ML-r2SCAN+rVV10 with HSE06 band edges predicts that the trigonal SrMg$_2$Bi$_2$(0001)/cubic ZnGa$_2$O$_4$(111) heterojunction, lattice match 3 has a VBO (film − the substrate) of 4.2 eV.
ML-r2SCAN+rVV10 with HSE06 band edges gives Pnma Ca3AsN(110) on R-3c Cr2O3(01-12) a VBO (film − the substrate) of 2.8 eV.